Within ML-r2SCAN+rVV10, a Pt (100)/Pd20Te7 (11-20) stack, fit 2 (remark: this method failed a lab check) is found to have a work of separation of 3.13 J/m². I222 Ag2BaSnS4(001) on Cc Cu2GeS3(010) was studied in ML-r2SCAN+rVV10 (remark: this method failed a lab check), where its work of separation equals 0.53 J/m². a LaRu2 (110)/cubic GeTe (100) stack was studied in ML-r2SCAN+rVV10 (remark: this method failed a lab check), where its work of separation equals 2.65 J/m². a LiBr (100)/BAs (100) stack was studied in ML-r2SCAN+rVV10 (remark: this method failed a lab check), where its work of separation equals 0.33 J/m². P63mc InN(11-20) on R-3m CsICl2(12-32) was studied in ML-r2SCAN+rVV10 (remark: this method failed a lab check), where its work of separation equals 0.63 J/m². a CuMnAs (001)/AlN (0001)A stack was studied in ML-r2SCAN+rVV10 (remark: this method failed a lab check), where its work of separation equals 2.96 J/m². Within ML-r2SCAN+rVV10, a Ca2Nb2O7 (110)/rhombohedral GeTe (11-20) stack (remark: this method failed a lab check) is found to have a work of separation of 0.44 J/m². an InSb (110)/Rb2PtS2 (011) stack, fit 2 was studied in ML-r2SCAN+rVV10 (remark: this method failed a lab check), where its work of separation equals 0.27 J/m².